Within ML-HSE06 + SOC, Al0.5Ga0.5As/GaP0.6875Sb0.3125 on Al0.5Ga0.5P(001) is found to have an estimated bandgap of the second layer of 1.13 eV.
the interface of ZnTe0.4375S0.5625 with GaAs, (001) orientation, at the in-plane lattice constant of Al0.5625Ga0.4375As was studied in ML-HSE06 + SOC, where its estimated bandgap of the second layer equals 1.28 eV.
In0.25Al0.0625Ga0.6875Sb/Al0.1875Ga0.8125Sb on InAs(001) was studied in ML-HSE06 + SOC, where its estimated bandgap of the second layer equals 0.81 eV.
Within ML-HSE06 + SOC, the interface of Cd0.5Zn0.5Se with InP0.8125As0.1875, (001) orientation, at the in-plane lattice constant of Si0.78125Ge0.21875 is found to have an estimated bandgap of the second layer of 1.01 eV.
Within ML-HSE06 + SOC, the interface of Ga0.75Al0.25As with Hg0.0625Cd0.3125Mg0.625S, (110) orientation, at the in-plane lattice constant of GaAs is found to have an estimated bandgap of the second layer of 3.14 eV.
Within ML-HSE06 + SOC, the interface of InAs with Al0.75Ga0.25As0.3125Sb0.6875, (001) orientation, at the in-plane lattice constant of InP is found to have an estimated bandgap of the second layer of 1.31 eV.
Within ML-HSE06 + SOC, In0.5Al0.5Sb/Cd0.5Mg0.5Te on In0.5Al0.5As0.25Sb0.75(001) is found to have an estimated bandgap of the second layer of 1.98 eV.
InAs0.6875P0.3125/In0.3125Ga0.6875As on In0.3125Ga0.6875As(110) was studied in ML-HSE06 + SOC, where its estimated bandgap of the second layer equals 0.77 eV.
Within ML-HSE06 + SOC, In0.625Al0.375As0.375Sb0.625/In0.0625Ga0.9375As0.8125P0.1875 on GaAs0.4375Sb0.5625(110) is found to have an estimated bandgap of the second layer of 0.519 eV.
Within ML-HSE06 + SOC, the interface of Zn0.4375Hg0.5625Se with In0.4375Al0.1875Ga0.375As, (001) orientation, at the in-plane lattice constant of InP is found to have an estimated bandgap of the second layer of 0.94 eV.
the interface of AlP0.125As0.875 with Al0.9375Ga0.0625As0.5625P0.4375, (001) orientation, at the in-plane lattice constant of InP was studied in ML-HSE06 + SOC, where its estimated bandgap of the second layer equals 1.53 eV.
the interface of AlSb0.8125As0.1875 with AlSb0.5As0.5, (110) orientation, at the in-plane lattice constant of In0.27Ga0.73As was studied in ML-HSE06 + SOC, where its estimated bandgap of the second layer equals 1.24 eV.
Within ML-HSE06 + SOC, GaAs/In0.125Al0.5625Ga0.3125As0.5Sb0.5 on GaSb(001) is found to have an estimated bandgap of the second layer of 1.08 eV.
Within ML-HSE06 + SOC, the interface of ZnO with Mg0.125Cd0.1875Zn0.6875O, (0001) orientation, at the in-plane lattice constant of GaN is found to have an estimated bandgap of the second layer of 2.21 eV.
Within ML-HSE06 + SOC, ZnS0.6875Te0.3125/Al0.1875Ga0.8125As0.375P0.625 on Ge(110) is found to have an estimated bandgap of the second layer of 1.86 eV.
Within ML-HSE06 + SOC, the interface of Ge0.21875Si0.78125 with Ge0.0625Si0.9375, (001) orientation, at the in-plane lattice constant of Si0.0625Ge0.9375 is found to have an estimated bandgap of the second layer of 0.504 eV.